Estimates from a network trained on simulations for known or invented materials (not calculations).

With ML-DFT-r2SCAN, we obtain for HfMg5Zn5Ni2 (C2/m, monoclinic) a resistivity–mean free path product along the worst axis of 21.5 ×10⁻¹⁶ Ω m².
Calculations on Zr2Pt3Ir3 (Pmmm, orthorhombic) with ML-DFT-r2SCAN yield a resistivity–mean free path product along the worst axis of 14.0 ×10⁻¹⁶ Ω m².
Calculations on Pd4Ag2Hg8Cd4S3 (P-4m2, tetragonal) with ML-r²SCAN+rVV10 yield a resistivity–mean free path product along the worst axis of 73 ×10⁻¹⁶ Ω m².
Calculations on Ga2Sn8P4Pt3Rh3 (Pm, monoclinic) with ML-DFT-r2SCAN yield a resistivity–mean free path product along the worst axis of 68 ×10⁻¹⁶ Ω m².